# Neural-network predictions (not first-principles results)

- GaAs0.9375Sb0.0625/Hg0.6875Mg0.3125S on MgS0.3125Se0.6875(001): ML-HSE06 + SOC (remark: this method failed a lab check) conduction band step from GaAs0.9375Sb0.0625 to Hg0.6875Mg0.3125S -0.6 eV
- Cs3InGa2Te6 [Fddd, #70]: ML-r²SCAN+rVV10 hole effective mass mh* 1.2 m₀
- junction between AlGaP (Al content 93.75%) and In0.1875Ga0.8125As0.75Sb0.25 on a (110) GaP substrate: ML-HSE06 + SOC (remark: this method failed a lab check) valence band step from In0.1875Ga0.8125As0.75Sb0.25 to Al0.9375Ga0.0625P -1.8 eV
- film of NiGe(001) (Pnma) on Ca3VN3(100) (Cmcm), coincidence cell 2: ML-r²SCAN+rVV10 with HSE06 band edges (remark: this method failed a lab check) Ec − EF at the interface 1.1 eV